Machine-learning estimates, not calculations

According to ML-r2SCAN+rVV10, La(001) on La2SiO5(−101) (X1 oxyorthosilicate structure) (remark: this method failed a lab check: a work of adhesion's change between two substrates) has an ideal work of separation of 1.08 J m⁻².

According to ML-r2SCAN+rVV10, the Pm(0001) (P63/mmc)/ZnS(10-10) (P63mc) interface (remark: this method failed a lab check: work of separation) has an ideal work of separation of 2.05 J m⁻².

At the ML-r2SCAN+rVV10 level, the CsAu(110) (Pm-3m)/LaOF(100) (P4/nmm) interface shows an ideal work of separation of 0.88 J m⁻².

At the ML-r2SCAN+rVV10 level, Pm-3n Nb3Au(100) on I4/mcm Ta2B(001) shows an ideal work of separation of 4.52 J m⁻².

At the ML-r2SCAN+rVV10 level, the Be(0001) (P63/mmc)/AlF3(11-20) (R-3c) interface (remark: this method failed a lab check: work of separation) shows an ideal work of separation of 0.33 J m⁻².

According to ML-r2SCAN+rVV10, Cmcm SrSn(010) on Fm-3m RaF2(111) (remark: this method failed a lab check: work of separation) has an ideal work of separation of 0.5 J m⁻².

According to ML-r2SCAN+rVV10, I4/mcm Ta5Ge3(110) on R-3c GaF3(01-12) (remark: this method failed a lab check: work of separation) has an ideal work of separation of 1.72 J m⁻².

At the ML-r2SCAN+rVV10 level, the Cu(100) (Fm-3m)/ZnSnSb2(110) (I-42d) interface (remark: this method failed a lab check: work of separation) shows an ideal work of separation of 1.81 J m⁻².

At the ML-r2SCAN+rVV10 level, the Ta2O5(110) (C2/c)/La2O3(0001) (P-3m1) interface shows an ideal work of separation of 1.51 J m⁻².

At the ML-r2SCAN+rVV10 level, Fm-3m YP(100) on R-3m TlErS2(0001) (remark: this method failed a lab check: work of separation) shows an ideal work of separation of 0.32 J m⁻².

According to ML-r2SCAN+rVV10, R-3m RbSmS2(10-14) on F-43m ErNiSb(110) has an ideal work of separation of 1.01 J m⁻².

According to ML-r2SCAN+rVV10, P63/mcm Ti5Si3(10-10) on Fd-3m YRh2(110) has an ideal work of separation of 5.06 J m⁻².

At the ML-r2SCAN+rVV10 level, the AuSn(0001) (P63/mmc)/SrZnO2(001) (Pnma) interface (remark: this method failed a lab check: work of separation) shows an ideal work of separation of 1.12 J m⁻².

At the ML-r2SCAN+rVV10 level, the interface between Ba(110) and Ta-terminated TaN(0001) (ε-TaN structure) (remark: this method has passed no lab check, and failed one on pairs that react) shows an ideal work of separation of 2.62 J m⁻².

According to ML-r2SCAN+rVV10, the TaB2(10-11) (P6/mmm)/Cu3Sn(001) (Pmmn) interface has an ideal work of separation of 2.01 J m⁻².

At the ML-r2SCAN+rVV10 level, Fm-3m NdS(100) on Fd-3m Ge(100) (remark: this method failed a lab check: work of separation) shows an ideal work of separation of 1.39 J m⁻².

At the ML-r2SCAN+rVV10 level, the CuAlS2(101) (I-42d)/CuScS2(11-20) (P3m1) interface shows an ideal work of separation of 0.55 J m⁻².

At the ML-r2SCAN+rVV10 level, the HfC(100) (Fm-3m)/SrTe(100) (Fm-3m) interface (remark: this method failed a lab check: work of separation) shows an ideal work of separation of 0.56 J m⁻².

According to ML-r2SCAN+rVV10, the AlGaAs2(001) (P-4m2) [zincblende (100)]/SrHfO3(101) (Pnma) interface has an ideal work of separation of 1.2 J m⁻².

At the ML-r2SCAN+rVV10 level, the YAg(110) (Pm-3m)/Ga4GeO8(20-1) (C2/m) interface (remark: this method failed a lab check: work of separation) shows an ideal work of separation of 1.33 J m⁻².

According to ML-r2SCAN+rVV10, the CoSi(100) (P213)/LiCl(100) (Fm-3m) interface (remark: this method failed a lab check: work of separation) has an ideal work of separation of 0.35 J m⁻².

According to ML-r2SCAN+rVV10, the TbHg(100) (Pm-3m)/Ca3Ti2O7(100) (Cmc21) interface (remark: this method failed a lab check: work of separation) has an ideal work of separation of 1.73 J m⁻².

At the ML-r2SCAN+rVV10 level, Cmcm Fe3Al2Si4(001) on P21/m TaSe3(10-1) shows an ideal work of separation of 1.48 J m⁻².

According to ML-r2SCAN+rVV10, the La(0001) (P63/mmc)/Co(0001) (P63/mmc) interface has an ideal work of separation of 3.29 J m⁻².

According to ML-r2SCAN+rVV10, Pm-3m ErMg(110) on P21/c NdS2(100) (remark: this method failed a lab check: work of separation) has an ideal work of separation of 1.77 J m⁻².

At the ML-r2SCAN+rVV10 level, the Fe2B(001) (I4/mcm)/Ti2AlC(0001) (P63/mmc) interface shows an ideal work of separation of 4.99 J m⁻².

At the ML-r2SCAN+rVV10 level, the LaSn3(100) (Pm-3m)/Ir(110) (Fm-3m) interface shows an ideal work of separation of 3.91 J m⁻².

At the ML-r2SCAN+rVV10 level, the ZrB12(111) (Fm-3m)/TiO2(101) (P42/mnm) interface (remark: this method failed a lab check: work of separation) shows an ideal work of separation of 2.49 J m⁻².

At the ML-r2SCAN+rVV10 level, the VTc(111) (Pm-3m)/CaMg2Bi2(0001) (P-3m1) interface (remark: this method failed a lab check: work of separation) shows an ideal work of separation of 2.31 J m⁻².

At the ML-r2SCAN+rVV10 level, the YSe(100) (Fm-3m)/ScSb(100) (Fm-3m) interface shows an ideal work of separation of 1.41 J m⁻².

At the ML-r2SCAN+rVV10 level, the Sn(101) (I41/amd)/ZrNi3(10-10) (P63/mmc) interface shows an ideal work of separation of 3.07 J m⁻².

At the ML-r2SCAN+rVV10 level, the Ru(10-10) (P63/mmc)/Ti2GaN(10-10) (P63/mmc) interface shows an ideal work of separation of 3.05 J m⁻².